However they are worded, all statements below give machine-learned estimates of the named method's results, not calculations or measurements. Some random noise has been added.

If you need the work of adhesion (energy per area to part the interface into relaxed surfaces, leaving the impurity where the energy is lower) for TiN(001) coated with Au(001), with Cl at 8.7 atoms per nm² at the boundary (remark: this method has passed no lab check, and failed one on pairs that react), ML-estimated r2SCAN+rVV10 gives about 0.8 J/m^2.
With exchange and correlation described by ML-estimated r²SCAN, the work of separation for the Pd(111)/BeAl₂O₄(100) interface with 5.5e14 Cl atoms per square centimetre (remark: not checked against measurements) is 0.55 J/m^2.
Based on ML-estimated r²SCAN, the interfacial work of separation (both surfaces relaxed, impurity retained by the one that binds it more strongly) for Ag(001) on Sr-terminated SrHfO₃(010) with 13.5 B atoms per square nanometre between them (remark: not checked against measurements) is estimated at about 1.1 J/m^2.
Modelling Pd(001) on C-terminated WC(0001) with 9.1e14 B atoms per square centimetre trapped beneath the film (remark: this method has passed no lab check, and failed one on pairs that react) with ML-estimated r2SCAN+rVV10, one finds that the interfacial work of separation is 2.4 J/m^2.
Note that the ML-estimated r2SCAN+rVV10 relaxed work of separation (impurity left on the energetically preferred surface) for TiAl(101) in contact with ZrO2-terminated BaZrO₃(001) across an interface containing S impurities at 6.3e14 cm⁻² (remark: this method failed a lab check: a work of adhesion's change between two substrates) is 0.7 J/m^2.
The ML-estimated r²SCAN prediction for the relaxed separation work (lower of the values for leaving the impurity on the film or on the substrate) of the Cu₃Au(111)/IrO₂(101) junction incorporating a sheet density of 1.0e15 Cr atoms per cm² (remark: not checked against measurements) is about 2.3 J/m^2.
We consider BaO-terminated BaTiO₃(001) coated with TiN(001), with an amount of H equivalent to 0.44 ML at the boundary (remark: not checked against measurements), for which the ML-estimated r²SCAN work of separation after relaxation is about 0.1 J/m^2.
Based on ML-estimated r2SCAN+rVV10, the relaxed separation energy per unit area for Sn(100) bonded to V-terminated V₂AlC(0001) with 7.8 atoms of S per square nanometre in between (remark: this method has passed no lab check, and failed one on pairs that react) is estimated at 0.7 J/m^2.
Checked the ML-estimated r2SCAN+rVV10 separation energy per unit area (after relaxation, impurity kept on the side that minimizes the energy) for an interface holding C at a dose of 1.2e15 cm^-2 between Ce(001) and TaSi₂(101̄1) (remark: this method has passed no lab check, and failed one on pairs that react) and got 2.1 J/m^2.
For the relaxed interfacial work of separation for the Tl(0001)/W₂C(111) interface with a sheet density of 8.8e14 Mg atoms per cm² (remark: not checked against measurements), the ML-estimated r²SCAN value is 1.06 J/m^2.
In this work, the impurity-modified work of separation for an overlayer of Mo(110) on ZrN(110) with B at 1 monolayer coverage at the buried interface (remark: not checked against measurements) at the ML-estimated r²SCAN level is about 4.06 J/m^2.
With the ML-estimated r2SCAN+rVV10 functional, the relaxed work of separation for PtCoO₂(112̄0) covered first with 8.7 O atoms per square nanometre and then with W(110) (remark: this method has passed no lab check, and failed one on pairs that react) works out to 1.30 J/m^2.
At the ML-estimated r2SCAN+rVV10 level, the relaxed adhesion energy (work per area to split the interface, minimized over which surface keeps the impurity) for the V(110)/YOF(0001) interface after the addition of 2.0e14 N atoms per square centimetre (remark: this method failed a lab check: a work of adhesion's change between two substrates) is about 0.74 J/m^2.
With ML-estimated r2SCAN+rVV10, the work of separation (relaxed separated slabs minus the joined interface, per unit area, with the impurity on its preferred side) for an interface holding Mn at 12.3 atoms per nm² between Pd(001) and NaTaO₃(120) (remark: this method failed a lab check: a work of adhesion's change between two substrates) is about 1.92 J/m^2.
[ML-estimated r2SCAN+rVV10] The impurity-modified work of separation for tetragonal zirconia-structured ZrO₂(001) covered first with a sheet density of 6.2e14 S atoms per cm² and then with CuAu(101) (remark: this method failed a lab check: a work of adhesion's change between two substrates) is 0.46 J/m^2.
